Estimated by a model fitted to DFT

Within ML-HSE06, the Cl_C-H_i pair in 3C-SiC in F-43m is found to have a binding energy (positive if they attract) (between neutral defects) of 2.45 eV.
The nearest-neighbour configuration of Be substituting for Al and Se substituting for O in α-Al2O3 was studied in estimated HSE06, where its binding energy (positive if they attract) (Be_Al(+2) + Se_O(+3) → Be_Al–Se_O(+5)) equals 2.02 eV.